Machine-learning estimates, not calculations

According to ML-estimated HSE06, a cadmium–potassium defect pair (Cd_Hf–K_Hf) in m-HfO2 has a pair binding energy for neutral defects (positive means attraction) of 1.36 eV.